ML estimates for materials that may not exist.

According to ML-HSE06, on the structure from r²SCAN+U, of the electrons alone, at long wavelengths, Sr3ZnB4O10 in P1 has an optical refractive index of 1.647.